Estimated by a model fitted to DFT

{"compound": "P3221 SiO2(01-11) on Fm-3m RbCl(110)", "method": "ML-r2SCAN+rVV10", "W_sep [J/m2]": 0.77}